ML estimates for real and hypothetical materials (not simulated directly).

ML-r2SCAN+rVV10 run on amorphous Ge42Sb36S22 (remark: a learned potential made the glass) finished: Young's modulus = 42.7 GPa